Neural-network predictions for materials that may not exist:

| crystal | space group | system | functional | remark | result |
|---|---|---|---|---|---|
| trigonal KAsTeO6 | No. 163 | neutral oxygen vacancy (VO), O-rich chemical potentials | ML-hybrid DFT (HSE06) | - | defect formation energy 2.62 eV |
| Gd3NbO7 (010) (Cmcm) on a MoS2 (0001) (R3m) substrate | - | - | ML-r²SCAN+rVV10 with HSE06 band edges | 4f levels left out | valence-band edge of Gd3NbO7 above that of MoS2 -0.85 eV |
| monolayer ZrS3 on Cu(110) | - | - | ML-r²SCAN+rVV10 | - | unrelaxed separation energy per unit area 1.98 J/m^2 |
| orthorhombic SrAgIr | No. 62 | - | ML-DFT (r2SCAN) | - | K0 80 GPa |
| ScAl13ZnFe7 | Amm2 | - | ML-DFT (r2SCAN) | - | electrical resistivity at 300 K 53 μΩ-cm |
| amorphous Hf65Al17Ba12Ti6 oxide | - | - | ML-r²SCAN+rVV10 | a learned potential made the glass | tensile modulus 121 GPa |
| tetragonal CuAl3As2Se2 | No. 115 | chromium-on-copper substitution (CrCu) | ML-hybrid DFT (HSE06) | further charges may be stable | trap level Et − Ev (0/1+) 0.82 eV |
| a-(Al2O3)0.75(La2O3)0.102(SiO2)0.148 | - | - | ML-DFT (r2SCAN) | a learned potential made the glass | εs 10.0 |
| cubic Ca3GeO | No. 221 | lanthanum-on-calcium substitution (LaCa) | ML-hybrid DFT (HSE06) | further charges may be stable | trap level Et − Ev (0/1+) 0.42 eV |
| tetragonal GeS2 | No. 137 | antimony-on-germanium substitution (SbGe) | ML-r²SCAN+rVV10 with HSE06 band edges | further charges may be stable | acceptor ionization energy (1−/0) 1.35 eV |
| rhombohedral KLaSe2 | No. 166 | native lanthanum interstitial (La_i), at the allowed chemical potentials that minimize its formation energy | ML-r²SCAN+rVV10 with HSE06 band edges | further charges may be stable | formation energy (EF = Eg/2) 1.11 eV |
| junction between NaTaO3 and CaHf0.75Sn0.25O3 on a (001) KTa0.75Nb0.25O3 substrate | - | - | an ML model of a dielectric-dependent hybrid + SOC | this method failed a lab check | conduction-band edge of CaHf0.75Sn0.25O3 above that of NaTaO3 2.27 eV |